Machine-learning estimates, not calculations

## hexagonal gallium(III) nitride, Hf replacing Ga paired with O replacing N (Hf<sub>Ga</sub>–O<sub>N</sub>)
ML-predicted HSE06 results
binding energy E<sub>b</sub> (energy released on pairing) for Hf<sub>Ga</sub><sup>+</sup> + O<sub>N</sub><sup>+</sup> + 2 e⁻ ⇌ (Hf<sub>Ga</sub>–O<sub>N</sub>)<sup>0</sup>: -0.25 eV

## theta-aluminium oxide, Mg replacing Al paired with Mg replacing Al (Mg<sub>Al</sub>–Mg<sub>Al</sub>)
ML-predicted HSE06 results
binding energy E<sub>b</sub> (energy released on pairing) for Mg<sub>Al</sub><sup>0</sup> + Mg<sub>Al</sub><sup>0</sup> ⇌ (Mg<sub>Al</sub>–Mg<sub>Al</sub>)<sup>0</sup>: 0.42 eV

## h-boron nitride, La replacing B paired with P replacing B (La<sub>B</sub>–P<sub>B</sub>)
surrogate HSE06 results
binding energy E<sub>b</sub> (energy released on pairing) for La<sub>B</sub><sup>0</sup> + P<sub>B</sub><sup>0</sup> ⇌ (La<sub>B</sub>–P<sub>B</sub>)<sup>0</sup>: 1 eV

## gallium(III) antimonide-I, Ge replacing Ga paired with a Sb vacancy (Ge<sub>Ga</sub>–V<sub>Sb</sub>)
ML-HSE06 results
binding energy E<sub>b</sub> (energy released on pairing) for Ge<sub>Ga</sub><sup>+</sup> + V<sub>Sb</sub><sup>+</sup> ⇌ (Ge<sub>Ga</sub>–V<sub>Sb</sub>)<sup>2+</sup>: 0.28 eV

## CuAu-type In<sub>0.5</sub>Ga<sub>0.5</sub>As, Ta replacing In paired with an As vacancy (Ta<sub>In</sub>–V<sub>As</sub>), an ordered alloy
ML-HSE06 results
binding energy E<sub>b</sub> (energy released on pairing) for Ta<sub>In</sub><sup>+</sup> + V<sub>As</sub><sup>+</sup> ⇌ (Ta<sub>In</sub>–V<sub>As</sub>)<sup>2+</sup>: -0.14 eV

## monoclinic InGaZnO<sub>4</sub> (indium gallium zinc oxide) (P2/m, no. 10), Zr replacing Zn paired with an interstitial Cr atom (Zr<sub>Zn</sub>–Cr<sub>i</sub>), an ordered alloy
ML-HSE06 results
binding energy E<sub>b</sub> (energy released on pairing) for Zr<sub>Zn</sub><sup>2+</sup> + Cr<sub>i</sub><sup>2+</sup> ⇌ (Zr<sub>Zn</sub>–Cr<sub>i</sub>)<sup>4+</sup>: -1.16 eV

## m-hafnium dioxide, Ni replacing Hf paired with Si replacing Hf (Ni<sub>Hf</sub>–Si<sub>Hf</sub>)
surrogate HSE06 results
binding energy E<sub>b</sub> (energy released on pairing) for Ni<sub>Hf</sub><sup>3-</sup> + Si<sub>Hf</sub><sup>2-</sup> ⇌ (Ni<sub>Hf</sub>–Si<sub>Hf</sub>)<sup>5-</sup>: -0.46 eV

## germanium-I, substitutional C paired with substitutional Zn (C<sub>Ge</sub>–Zn<sub>Ge</sub>)
ML-HSE06 results
binding energy E<sub>b</sub> (energy released on pairing) for C<sub>Ge</sub><sup>0</sup> + Zn<sub>Ge</sub><sup>2-</sup> ⇌ (C<sub>Ge</sub>–Zn<sub>Ge</sub>)<sup>2-</sup>: 0.4 eV